Within ML-r2SCAN, MgZnSnO4 in Imma is found to have a bulk modulus of 158 GPa.
SrCrHf(PO4)3 in R-3 was studied in ML-r2SCAN+U and HSE06, where its static dielectric constant equals 10.6.
F incorporated on the O sublattice in GeSiO4 in P3121 was studied in ML-r2SCAN with HSE06 band edges (remark: further charges may be stable), where its transition level above valence band (+1/0) equals 4.32 eV.
a-Hf0.44Zr0.37Si0.19O0.858N0.761 was studied in ML-r2SCAN+rVV10 (remark: a learned potential made the glass), where its Young's modulus equals 152 GPa.
Within ML-r2SCAN+rVV10, Li2InAlTe4 in I-4 is found to have a hole mass of 0.76 m_e.
Within ML-r2SCAN+rVV10, LaAgOSe in R-3m is found to have a hole mass of 1.16 m_e.
Within ML-PBEsol, TiNi5Ge in P4/mmm is found to have a resistivity at 300 K of 19.4 μΩ cm.
Within an ML model of a dielectric-dependent hybrid + spin-orbit coupling, the KxNa1−xNbO3 (x = 0.5)–LaAlxSc1−xO3 (x = 0.25) heterointerface, strained to SrTiO3 (001) (remark: this method failed a lab check) is found to have an electron barrier from the first layer into the second of 3.32 eV.
Within ML-r2SCAN, Sr7GaTi6Sb2O24 in P1 is found to have a shear modulus of 81 GPa.
Within ML-HSE06, In2W3O12 in P-1 is found to have a predicted band gap of 5.07 eV.
Within ML-r2SCAN with HSE06 band edges, Li incorporated on the Zn sublattice in ZnSiAsP in I212121 (Δμ at the growth limit of lowest defect ΔHf) (remark: further charges may be stable) is found to have a formation energy with Fermi level in mid gap of 0.31 eV.
A neutral O monovacancy in La2Mo3O12 in P-421m (under oxygen-rich conditions) was studied in ML-r2SCAN, where its formation energy equals 4.99 eV.
Within ML-r2SCAN, Hf2VAg3 in R-3m is found to have a formation energy of 0.04 eV/atom.
Within ML-r2SCAN+rVV10 with HSE06 band edges, Ca2AsI(0001) on cubic ZnS(110) is found to have a valence offset (film less substrate) of 1.40 eV.
Sn on Sb's site in Li3Zn2SbO6 in C2/m was studied in ML-HSE06 (remark: further charges may be stable), where its transition level above valence band (0/-1) equals 0.58 eV.
VN(100)/TiS3 monolayer was studied in ML-r2SCAN+rVV10, where its unrelaxed work of separation equals 0.79 J/m².